{"compound": "a-Si26.2La8.5Sr2.2O54.9N8.2", "method": "ML-r2SCAN", "remark": "a learned potential made the glass", "E_form [eV per atom]": -2.87}
{"compound": "a-Se-Sb-Ga (24 at.% Sb and 9 at.% Ga, balance Se)", "method": "ML-r2SCAN+D3", "remark": "a learned potential made the glass", "E_form [eV per atom]": -0.21}
{"compound": "a-Ge-Sb-Se-Si (29 at.% Sb, 27 at.% Se and 11 at.% Si, balance Ge)", "method": "ML-r2SCAN+D3", "remark": "a learned potential made the glass", "E_form [eV per atom]": -0.02}
{"compound": "amorphous Si75Al19Ti6 oxynitride with 14% N", "method": "ML-r2SCAN", "remark": "a learned potential made the glass", "E_form [eV per atom]": -2.64}
{"compound": "a-Al16.9Si14.2La7.3O55.4N6.2", "method": "ML-r2SCAN", "remark": "a learned potential made the glass", "E_form [eV per atom]": -2.97}
{"compound": "a-Se-Si (31 at.% Si, balance Se)", "method": "ML-r2SCAN+D3", "remark": "a learned potential made the glass", "E_form [eV per atom]": -0.37}
{"compound": "amorphous Si69Ga31 oxynitride with 24% N", "method": "ML-r2SCAN", "remark": "a learned potential made the glass", "E_form [eV per atom]": -2.25}
{"compound": "a-Te-Ge-As-Si (28 at.% Ge, 15 at.% As and 8 at.% Si, balance Te)", "method": "ML-r2SCAN+D3", "remark": "a learned potential made the glass", "E_form [eV per atom]": 0.07}